Machine-learning estimates, not calculations

Formula  Theory  Remark  Work of separation W_sep [J m⁻²]
Mo-terminated Mo₂B(001) (CuAl2 type)/Ca(111) interface  ML-estimated r2SCAN+rVV10  this method has passed no lab check, and failed one on pairs that react  2.26